amorphous ZnO-SnO2-Ga2O3 (molar ratio 62.4:30.1:7.5) was studied in ML-r²SCAN (remark: a learned potential made the glass), where its low-frequency dielectric constant equals 14.